These calculated values have been blurred a little, so none is exact

Crystal & Symmetry & Case & Method & Remark & Result \\
\hline
theta-alumina & - & oxygen–aluminum divacancy (v_O–v_Al) & approximate hybrid DFT (HSE06) & - & transition level above valence band (+1/0) 1.23 eV \\
HfZrO₄ (HZO) & Pc & Ta-La pair (Ta_Hf–La_Zr), ordered alloy structure & approximate hybrid DFT (HSE06) & the host may rearrange around La_Zr–Ta_Hf(+2); the host may rearrange around La_Zr(+2) & binding energy (positive if they attract) (Fermi level at the host's own trapped hole's level) 0.35 eV \\
hexagonal La2O3 & P-3m1 & Hf on La's site next to Si on La's site & approximate hybrid DFT (HSE06) & the host may rearrange around Hf_La–Si_La(+5) & binding energy (positive if they attract) (Hf_La(+1) + Si_La(+1) + 3 h⁺ → Hf_La–Si_La(+5)) 0.48 eV \\
ferroelectric orthorhombic hafnium oxide & - & vacancy-Si pair (v_O–Si_Hf) & approximate hybrid DFT (HSE06) & - & binding energy (positive if they attract) (Si_Hf(-2) + v_O(-1) → Si_Hf–v_O(-3)) 0.7 eV \\